At the ML-r2SCAN level, amorphous Hf59Sc35Ni6 oxynitride with 17% N (remark: a learned potential made the glass) shows a static dielectric constant of 21.5.
According to ML-r2SCAN, amorphous Ni42Nb29Zr15Te14 oxide (remark: a learned potential made the glass) has a static dielectric constant of 18.9.
At the ML-r2SCAN level, amorphous Sn61Te22Zn12Sb5 oxide (remark: a learned potential made the glass) shows a static dielectric constant of 15.2.
At the ML-r2SCAN level, melt-quenched amorphous Se$_{0.81}$In$_{0.11}$Ge$_{0.06}$As$_{0.02}$ (remark: a learned potential made the glass) shows a static dielectric constant of 11.8.
According to ML-r2SCAN, melt-quenched amorphous Si$_{0.86}$Ca$_{0.14}$O$_{1.86}$ (remark: a learned potential made the glass) has a static dielectric constant of 5.06.
At the ML-r2SCAN level, melt-quenched amorphous Al$_{0.49}$La$_{0.43}$Bi$_{0.08}$O$_x$ (remark: a learned potential made the glass) shows a static dielectric constant of 17.2.
At the ML-r2SCAN level, amorphous Co65Bi31Ta4 oxide (remark: a learned potential made the glass) shows a static dielectric constant of 19.2.
According to ML-r2SCAN, melt-quenched amorphous aluminum oxynitride (AlO$_{1.167}$N$_{0.222}$) (remark: a learned potential made the glass) has a static dielectric constant of 8.8.